Crystal	Theory	Remark	Work of separation [J/m²]
Fm-3m BaO(100) on F-43m InP(100), fit 2	ML-r2SCAN+rVV10	this method failed a lab check	1.0